BeGaSiP$_{3}$ (P222$_{1}$)
functional: ML-r2SCAN meta-GGA
ε$_{∞}$ (r2SCAN): 9.1

Ag$_{3}$PO$_{4}$ (silver phosphate) (C2/c)
functional: ML-HSE06 hybrid DFT
high-frequency dielectric constant: 3.82

Al$_{6}$V$_{2}$CuHg$_{3}$O$_{18}$ (P2$_{1}$/m)
functional: ML-r2SCAN meta-GGA
high-frequency dielectric constant: 4.34

Ni(OAg)$_{2}$ (P$\bar{3}$m1)
functional: ML-r2SCAN+U+rVV10 and HSE06
high-frequency dielectric constant: 6.89

InBrCl$_{2}$ (C2/c)
functional: ML-r2SCAN+rVV10 and HSE06
high-frequency dielectric constant: 3.40

Zr$_{2}$PbMoO$_{6}$ (C2/m)
functional: ML-HSE06 hybrid DFT
high-frequency dielectric constant: 5.47

Ba$_{2}$TiSiP$_{4}$ (Cmc2$_{1}$)
functional: ML-r2SCAN meta-GGA
ε$_{∞}$ (r2SCAN): 10.2

Zn$_{3}$Mo$_{12}$P$_{8}$AuO$_{56}$ (I4mm)
functional: ML-HSE06 hybrid DFT
high-frequency dielectric constant: 3.86